At the ML-r²SCAN and HSE06 level, the magnesium chromium vanadium oxide Mg2Cr3VO8 (R-3m) shows a static relative permittivity of 9.8.